Machine-learned estimates follow: all values approximate what the named method would give, and none is a calculation or measurement. Some random noise has been added.

As for the MgZn2V complex in diamond-cubic Ge (Fd-3m), the total binding energy (neutral cluster relative to all its separate neutral parts, positive if bound) with ML-predicted HSE comes out at 3.41 eV.
Result for carbon on the silicon site complexed with magnesium on the germanium site (CSi–MgGe) in zinc-blende Si0.5Ge0.5 (alloy with ordered site occupancy), ML-predicted HSE level, association energy (> 0 is attractive) for neutral pair from neutral constituents: 1.55 eV.
According to ML-predicted HSE, the complex binding energy (positive if bound) for neutral pair from neutral constituents for interstitial Al next to interstitial Na in diamond-cubic Ge (Fd-3m) equals about 0.51 eV.
Property: interstitial-to-cluster binding energy; system: a single Be4V defect in silicon-I with a single lithium interstitial attached (remark: all defects neutral); ML-predicted HSE value: about 1.94 eV.
The ML-predicted HSE number for the binding energy (positive if they attract) (between neutral defects) of gallium on the germanium site next to the gold interstitial in zinc-blende SiGe (ordered alloy) is 0.9 eV.
With exchange and correlation described by ML-predicted HSE, the total cluster binding energy for a single P3SeV defect in diamond-cubic germanium (remark: all defects neutral) is about 6.7 eV.
Estimated cluster binding energy (isolated neutral vacancy and dopants minus the neutral cluster) for the vacancy-dopant cluster B3SV in Si-I (ML-predicted HSE): 4.9 eV.
This section concerns the vacancy-centred Ga2V cluster in elemental silicon-I with interstitial titanium attached, whose interstitial binding energy (relative to the existing neutral cluster and a distant neutral interstitial, positive if bound) in ML-predicted HSE is 2.2 eV.
The interstitial binding energy (relative to the existing neutral cluster and a distant neutral interstitial, positive if bound) obtained with ML-predicted HSE for a single cobalt interstitial held at a vacancy with three Mg on neighbouring lattice sites in diamond cubic silicon (Fd-3m) is about 2.8 eV.
ML-predicted HSE puts the pair binding energy (isolated defects minus complex) for neutral pair from neutral constituents for a Mn-for-Ge substitution neighboring a B-for-Ge substitution in zinc-blende SiGe (atomically ordered alloy) at about 0.41 eV.
Using ML-predicted HSE, we find that the association energy (neutral defects, positive = bound) for Nb on the Si site neighboring Se on the Si site in zinc blende SiGe (modeled as an ordered alloy) is 1.0 eV.
In the case of the cobalt-scandium pair (Co$_\text{i}$–Sc$_\text{Si}$) in zinc-blende Si$_{0.5}$Ge$_{0.5}$ (F$\bar{4}$3m, cubic, chemically ordered alloy), the binding energy for neutral defects (> 0 is attractive) from ML-predicted HSE is 1.03 eV.
For Y on the Ge site next to Fe on the Ge site in zinc-blende SiGe (an ordered alloy), the pairing energy (neutral pair from neutral constituents, energy released on pairing) expected from ML-predicted HSE is 0.5 eV.
The short answer is that the ML-predicted HSE binding energy (neutral pair from neutral constituents, isolated defects minus complex) for F on Ge's site next to interstitial Nb in zinc-blende SiGe (F-43m, an ordered alloy) is 2.18 eV.
For the defect in silicon made by adding an extra chlorine atom between lattice sites to the vacancy-centred Al2V cluster, the neutral-interstitial binding energy expected from ML-predicted HSE is 4.01 eV.
